ML estimates for known or invented materials.

compound, space group, case, method, remark, result
O11Ti4Y2, "C2/c, no. 15", O vacancy, ML-DD-RSH-CAM, further charges may be stable, (+/0) CTL above the VBM 4.83 eV
glassy Hf17.9La11.7Al6.9O63.6, -, -, ML-r2SCAN+rVV10, a learned potential made the glass, E-modulus 116 GPa